Output of a DFT surrogate for possibly hypothetical materials.

ML-r2SCAN gives Y3Zn8In in R3m, #160 a bulk modulus of 76 GPa.
ML-r2SCAN gives AgBe3GaO5 in P21/m, #11 a bulk modulus of 184 GPa.
ML-PBEsol gives Co11Ni5Bi16Pt5 in Pmm2 a bulk modulus of 113 GPa.
ML-r2SCAN predicts that Sc2Ti2Co3Cu in P1, #1 has a bulk modulus of 120 GPa.
ML-r2SCAN gives Ni3RhAl4 in P4/mmm, #123 a bulk modulus of 185 GPa.
ML-r2SCAN gives Sr10Ca2Cu2Bi3Pd9 in Pc, #7 a bulk modulus of 44.4 GPa.
ML-r2SCAN gives RbNiZn4 in P-6m2 a bulk modulus of 41.0 GPa.
ML-r2SCAN+rVV10 predicts that Ta4N3 in I4/mmm, #139 has a bulk modulus of 333 GPa.